Estimated by a model fitted to DFT

a tetragonal Mo₅Si₃(101)/hexagonal NiAs(101̄0) junction was studied in ML-r2SCAN+rVV10, where its work of separation per unit area equals 3.03 J/m².
Within ML-r2SCAN+rVV10, a hexagonal LaZn₅(0001)/hexagonal NdGa₂(0001) junction is found to have a work of separation per unit area of 2.54 J/m².